README: all listed values are machine-learned estimates of what the stated method would give and should not be cited as calculations or measurements. Some random noise has been added.

The capture energy (drop in energy on adding one neutral interstitial to the neutral cluster) obtained with ML-DFT-HSE06 for an interstitial Au atom held at a vacancy whose nearest neighbours include four Sb in diamond cubic Si (Fd-3m) is about 2.2 eV.
ML-DFT-HSE06 binding energy for neutral pair from neutral constituents (energy released on pairing) for a pair made of Li in an interstitial position and a Pd atom occupying a Si lattice site (Li$_{i}$–Pd$_{Si}$) in zinc-blende SiGe (F$\bar{4}$3m, an ordered alloy): about 1.6 eV.
We consider Bi on Si's site next to Hf on Ge's site in zinc-blende SiGe (F-43m, an ordered alloy), for which the ML-DFT-HSE06 binding energy (positive if they attract) (between neutral defects) is 1.2 eV.
For Sb on Si's site next to interstitial Al in diamond cubic Si (Fd-3m), the pairing energy (positive = bound) for neutral pair from neutral constituents expected from ML-DFT-HSE06 is 0.0 eV.
The binding energy (positive if they attract) (between neutral defects) for the complex formed by substitutional cobalt and a titanium interstitial defect in Ge (germanium), according to ML-DFT-HSE06, is 2.4 eV.
What does ML-DFT-HSE06 give for the binding energy (positive if they attract) (between neutral defects) of an Ag–Ge defect pair (Ag_Si–Ge_Si) in diamond cubic silicon (No. 227)? about -0.06 eV.
The ML-DFT-HSE06 value of the cumulative binding energy for a vacant site bordered by one Ga and two Te in substitutional positions in germanium (remark: all defects neutral) is 5.3 eV.
Applied to Mg on Si's site next to S on Si's site in diamond cubic Si (Fd-3m), ML-DFT-HSE06 gives the binding energy Eb for neutral defects (positive if bound) as about 3.2 eV.
The short answer is that the ML-DFT-HSE06 binding energy (positive if they attract) (between neutral defects) for the Au-F pair (AuGe–FGe) in zinc-blende Si0.5Ge0.5 (chemically ordered alloy) is 1.8 eV.
ML-DFT-HSE06 | the vacancy-dopant cluster As2MgV in diamond cubic Si (Fd-3m) (remark: all defects neutral) | total vacancy-dopant binding energy | 6.15 eV
With the ML-DFT-HSE06 functional, the interstitial trapping energy for the complex formed when the Cl interstitial joins the Se4V complex in diamond cubic elemental silicon (Fd3̄m, #227) (remark: all defects neutral) works out to 1.4 eV.
As for Mn on Si's site next to interstitial W in zinc-blende SiGe (F-43m, an ordered alloy), the complex binding energy for neutral defects (positive = bound) with ML-DFT-HSE06 comes out at 2.2 eV.
With exchange and correlation described by ML-DFT-HSE06, the interstitial trapping energy (energy before capture minus energy after, neutral charge states throughout) for one Nb atom in an interstitial position held at a vacant site bordered by three S in substitutional positions in diamond cubic silicon is 1.38 eV.
